Surrogate-model predictions

Migration of interstitial iron in ZrO2 (P42/nmc) (tetragonal, charge +3) was studied in surrogate r2SCAN, where its migration barrier equals 1.93 eV.

Vacancy-assisted Cr on Co sites (with V_Co) in CoSi2 (fluorite-type) was studied in ML-predicted r2SCAN, where its diffusion barrier equals 2.52 eV.

Nb on Ga's site next to Te on O's site in monoclinic Ga2O3 was studied in ML-predicted HSE06 (remark: shallow levels aren't counted), where its ε(+4/+2) above the valence band maximum equals 1.08 eV.

Within ML-estimated HSE06, Ga on the Hf site paired with a Cr interstitial in HfZrO4 (Pc) (an ordered alloy) is found to have a binding energy (positive if they attract) (Ga_Hf(-1) + Cr_i(+4) → Ga_Hf–Cr_i(+3)) of 1.86 eV.

Within ML-r2SCAN, migration of interstitial tungsten in YOF (R-3m) (rhombohedral, charge +4) is found to have a migration barrier of 2.21 eV.

A single H atom replacing Si directly beside the As_Si substitutional defect in 4H-SiC was studied in ML-predicted HSE06, where its equilibrium binding energy at the conduction band's bottom equals 1.47 eV.

Within ML-predicted HSE06, the Zr-on-Y substitution directly beside the Mg_Y substitutional defect in cubic Y2O3 is found to have a complex binding energy for total charge +1 of 0.19 eV.

An extra, interstitial Cl atom beside a V_As vacancy in zinc-blende GaAs (F-43m) was studied in estimated HSE06, where its binding energy with pair and constituents neutral equals 2.39 eV.